Surrogate-model predictions for possibly hypothetical materials:

[ML-G0W0 with spin-orbit coupling] RaSi7N10 [P63/m]: estimated bandgap energy = 5.99 eV
[ML-DD-RSH-CAM] lithium trivanadate [I4]: estimated bandgap energy = 4.54 eV